# Values estimated by a neural network for possibly hypothetical materials

Calculations on MgFe4SiSe3O6 (Pbcn) with ML-DD-r2SCANH yield a DD-r2SCANH minimum direct gap minus fundamental gap of 0.041 eV.
Calculations on Sc₃Pt₂In (P4/mmm, #123) with ML-DFT-r2SCAN yield an interband contribution to ε_2 at 1 eV of 21.3.
With ML-DFT-r2SCAN, we obtain for Y₃Ag₃Ir₈ (Immm, #71) an interband contribution to ε_2 at 0.5 eV of 81.
Calculations on RbSnAs (P6₃mc, #186) with ML-r2SCAN+rVV10 shifted to the HSE06 gap yield a photon energy at which the direct absorption coefficient reaches 10 μm⁻¹ of 1.99 eV.
Calculations on La₄Mg₂ZrIn₂Co (P3̄1m, #162) with ML-DFT-r2SCAN yield an energy of cohesion of 3.69 eV atom⁻¹.
With ML-DFT-r2SCAN, we obtain for Hf₂O(NbO₄)₂ (Cmce, #64) a universal anisotropy factor A_U of 1.85.
Calculations on Pt2Ag4Au3 (P-1) with ML-DFT-r2SCAN yield a Fermi-level density of states g(E_F) in the presence of SOC of 0.300 per eV per atom.
With ML-DFT-r2SCAN, we obtain for Nd5As2S10Cl (C2/m) a mean longitudinal optical phonon energy of 28.3 meV.